ML-r2SCAN+rVV10 gives La4TaBe6Te16Pt4 (Ama2, orthorhombic) a rigidity modulus of 27.4 GPa.
ML-r2SCAN+rVV10 with HSE06 band edges gives monolayer BiOCl on Ru(0001) (remark: this method failed a lab check) an n-type Schottky barrier height of -0.30 eV.